Machine-learning estimates for real and hypothetical materials (not first-principles results):

[ML-r2SCAN+rVV10] amorphous As25Si24Ga6Se45 (remark: a learned potential made the glass): density = 3.84 g/cm³
[ML-r2SCAN+rVV10] amorphous Zr0.7B0.3O0.89N0.64 (remark: a learned potential made the glass): density = 4.88 g/cm³
[ML-r2SCAN+rVV10] amorphous Sb57Ge8S35 (remark: a learned potential made the glass): density = 4.94 g/cm³
[ML-r2SCAN+rVV10] amorphous Hf74Si20Mg6 oxynitride with 11% N (remark: a learned potential made the glass): density = 7.97 g/cm³